Machine-learning estimates, not calculations

compound	functional	remark	work of separation [J/m^2]
ZrSi(210) (FeB structure) with a V(110) overlayer	surrogate r2SCAN+rVV10	this method has passed no lab check, and failed one on pairs that react	3.8
TmOI(001)/Ag₂O(100)	surrogate r2SCAN+rVV10	-	0.53
P-3m1 PdTe2(0001) on Pbcm PbO(100)	surrogate r2SCAN+rVV10	this method failed a lab check: work of separation	0.36
Fm-3m Co2MnSi(110) on P-6m2 MoC(10-10)	surrogate r2SCAN+rVV10	-	4.44
AlP(100)/SrTiO₃(110)	surrogate r2SCAN+rVV10	-	1.21
ZrSi(111)/Zr₃AlN(021)	surrogate r2SCAN+rVV10	-	3.14
SmRh(111)/TiAl(001)	surrogate r2SCAN+rVV10	-	4.2
Ta(110)/ThP(100)	surrogate r2SCAN+rVV10	-	2.74
Fm-3m CoSi2(110) on Pnma ZrGe(001)	surrogate r2SCAN+rVV10	-	2.46
TiAlN₂(001) [rock salt (100)]/CdSnP₂(110)	surrogate r2SCAN+rVV10	this method failed a lab check: work of separation	1.74
Fm-3m Al(111) on Fm-3m NaCl(100)	surrogate r2SCAN+rVV10	this method failed a lab check: work of separation	0.25
InTe(111)/PtCoO₂(0001)	surrogate r2SCAN+rVV10	-	3.22
TaC(100)/Zr(101̄0)	surrogate r2SCAN+rVV10	-	3.66
TaGe₂(101̄0)/Nb₅Se₄(110)	surrogate r2SCAN+rVV10	-	1.77
cubic C(100)/K₂PtCl₄(001)	surrogate r2SCAN+rVV10	-	0.29
MgI₂(0001)/Ba₂ZnSb₂(110)	surrogate r2SCAN+rVV10	-	0.22